Machine-learning estimates, not calculations

Calculations on a single Sb atom replacing Ga as a nearest neighbour of S on the As sublattice in zinc-blende GaAs with ML-estimated HSE06 (remark: shallow levels aren't counted) yield a +2/+1 level relative to the VBM of 0.74 eV. Calculations on Zr at a site normally held by Si immediately neighbouring Ti at a site normally held by Si in beta-Si3N4 with ML-estimated HSE06 (remark: shallow levels aren't counted) yield a thermodynamic -2/-3 level above the valence band of 5.52 eV. Calculations on substitutional Fe on the Al sublattice paired with Sb on the Al site in 2H-AlN with ML-estimated HSE06 (remark: shallow levels aren't counted) yield a +2/+1 charge-state transition energy above the VBM of 2.15 eV. With surrogate HSE06, we obtain for the Au_Si-Pd_Si pair in Si-I (remark: shallow levels aren't counted) a ε(0/-1) above the valence band maximum of 0.6 eV. With ML-predicted HSE06, we obtain for Cu at a site normally held by Mo and Y at a site normally held by Mo side by side in bulk 2H-MoS2 (remark: shallow levels aren't counted) a -2/-3 thermodynamic level (from VBM) of 0.97 eV. With ML-predicted HSE06, we obtain for a silicon vacancy paired with interstitial sodium in zinc-blende SiGe (an ordered alloy) (remark: shallow levels aren't counted) a (+1/0) level measured from the valence band maximum of 0.05 eV. Calculations on the N_Te-Si_Zn complex in cubic ZnTe with ML-HSE06 (remark: shallow levels aren't counted) yield a location of ε(+1/-1) above the valence band edge of 1.44 eV. With surrogate HSE06, we obtain for N substituting for C next to a Li_i interstitial in 4H-SiC (remark: shallow levels aren't counted) a ε(+2/0) − E_V of 2.28 eV. Calculations on the As_N-Si_N pair in wurtzite GaN with surrogate HSE06 (remark: shallow levels aren't counted) yield a 0/-1 level relative to the VBM of 1.9 eV. Calculations on the first-neighbour pair formed by the Sb_In substitutional defect and Sn occupying one In site in zinc-blende InP (space group F-43m) with ML-HSE06 (remark: shallow levels aren't counted) yield a ε(+2/+1) − E_V of 1.21 eV. With surrogate HSE06, we obtain for a nearest-neighbor pair of Zn substituting for Sn and a Cd atom occupying a Sn site in alpha-SnO (space group P4/nmm) (remark: shallow levels aren't counted) a 0/-1 thermodynamic level (from VBM) of 0.42 eV. With surrogate HSE06, we obtain for one Se atom in place of a host As atom in the first coordination shell of the Al_i defect in zinc-blende AlAs (remark: shallow levels aren't counted) an energy of the +4/+2 transition above the valence band top of 0.2 eV. Calculations on the nearest-neighbour configuration of the N-on-O substitution and Fe occupying one Hf site in monoclinic HfO2 with surrogate HSE06 (remark: shallow levels aren't counted) yield a (-2/-3) level measured from the valence band maximum of 3.87 eV. Calculations on Sc on Ga's site next to interstitial Co in β-Ga2O3 with ML-estimated HSE06 (remark: shallow levels aren't counted) yield a transition level above valence band (+2/+1) of 2.47 eV. Calculations on Ga on the Al site beside Cu substituting for Al in theta-Al2O3 (space group C2/m) with ML-HSE06 (remark: shallow levels aren't counted) yield an energy of the -1/-2 transition above the valence band top of 3.76 eV. With estimated HSE06, we obtain for a Ta_Zr substitution paired with interstitial N in monoclinic ZrO2 (remark: shallow levels aren't counted) a -1/-2 level, VBM-referenced of 4.89 eV. Calculations on a complex of substitutional I on the O sublattice and I on the O site in cuprite Cu2O with ML-estimated HSE06 (remark: shallow levels aren't counted) yield a thermodynamic charge transition level (+2/0) from the valence band of 1.07 eV. With ML-hybrid DFT (HSE06), we obtain for a substitutional vanadium impurity complexed with a substitutional beryllium impurity in cubic diamond (carbon) (remark: shallow levels aren't counted) a trap level E_t − E_v (0/1−) of 2.16 eV. Calculations on the Na_Ca-Cl_i pair in CaF2 (space group Fm-3m) with ML-predicted HSE06 (remark: shallow levels aren't counted) yield a +1/0 thermodynamic level (from VBM) of 1.32 eV. With ML-HSE06, we obtain for a missing Zn atom beside a Lu atom occupying a Ga site in InGaZnO4 (space group P2/m) (an ordered alloy) (remark: shallow levels aren't counted) a location of ε(+1/-2) above the valence band edge of 1.24 eV. Calculations on As on Ge's site next to F on Ge's site in diamond-cubic Ge (space group Fd-3m) with estimated HSE06 (remark: shallow levels aren't counted) yield a transition level above valence band (+2/+1) of 0.19 eV. With ML-predicted HSE06, we obtain for a F_i interstitial beside the silicon vacancy in α-quartz SiO2 (remark: shallow levels aren't counted) a position of the 0/-1 level above the VBM of 2.59 eV. With ML-HSE06, we obtain for Te in place of one O atom paired with a Cu atom at an interstitial site in bixbyite Y2O3 (remark: shallow levels aren't counted) a (+2/+1) level measured from the valence band maximum of 2.1 eV. With surrogate HSE06, we obtain for the Cu_B substitutional defect in the first coordination shell of Be on the B sublattice in h-BN (space group P63/mmc) (remark: shallow levels aren't counted) a -2/-3 level, VBM-referenced of 4.31 eV. With ML-predicted HSE06, we obtain for a V_O vacancy next to a Na atom at an interstitial site in bixbyite In2O3 (space group Ia-3) (remark: shallow levels aren't counted) a location of ε(+3/+2) above the valence band edge of 2.23 eV. Calculations on a complex of Al on the Si site and Sr in place of one Si atom in orthorhombic Si2N2O with estimated HSE06 (remark: shallow levels aren't counted) yield a thermodynamic charge transition level (+1/0) from the valence band of 0.94 eV. With surrogate HSE06, we obtain for substitutional As on the O sublattice paired with substitutional Ga on the O sublattice in wurtzite ZnO (remark: shallow levels aren't counted) a +2/+1 level, VBM-referenced of 1.37 eV. With ML-HSE06, we obtain for Sc on Mg's site next to Sn on Mg's site in MgO (space group Fm-3m) (remark: shallow levels aren't counted) a ε(0/-1) above the valence band maximum of 6.17 eV. With ML-predicted HSE06, we obtain for the first-neighbour pair formed by Na at a site normally held by Ti and a single H interstitial in rutile TiO2 (remark: shallow levels aren't counted) a location of ε(0/-2) above the valence band edge of 0.81 eV. Calculations on one Cl atom in an interstitial position adjacent to Se occupying one S site in bulk 2H-WS2 with surrogate HSE06 (remark: shallow levels aren't counted) yield a 0/-1 ionization level above the VBM of 1.2 eV. Calculations on the 1NN complex of a single Fe interstitial with substitutional La on the Zn site in sphalerite ZnSe with ML-estimated HSE06 (remark: shallow levels aren't counted) yield a +3/+2 level, VBM-referenced of 0.11 eV. With surrogate HSE06, we obtain for one Cr atom in an interstitial position next to Lu on the Ga sublattice in zinc-blende GaP (remark: shallow levels aren't counted) a ε(+1/0) referenced to the valence band edge of 1.38 eV.